# Predictions of a model fitted to DFT (not first-principles results)

Calculations on BaMg₃Al (P2₁/m) with ML-DFT (r2SCAN) yield a shear modulus of 18.4 GPa.

With ML-r²SCAN+rVV10, we obtain for RbGd₂AuSe₄ (Pnma) a shear modulus of 22.7 GPa.

Calculations on beryllium polyphosphate (BeP₂O₆) (Cmc2₁) with ML-hybrid DFT (HSE06) yield a shear modulus of 43.0 GPa.

Calculations on Er8CoAl3 (Immm) with ML-DFT (r2SCAN) yield a shear modulus of 36.6 GPa.

With ML-DFT (r2SCAN), we obtain for BaIn2Si2 (Cmcm) a shear modulus of 27.5 GPa.

Calculations on Sc2Co3Ge5 (Cmc21) with ML-DFT (r2SCAN) yield a shear modulus of 66 GPa.

With ML-r²SCAN+rVV10, we obtain for HfAs₂Mo (Immm) a shear modulus of 91 GPa.

With ML-DFT-PBEsol, we obtain for InSc₃O₆ (Ia-3) a shear modulus of 74 GPa.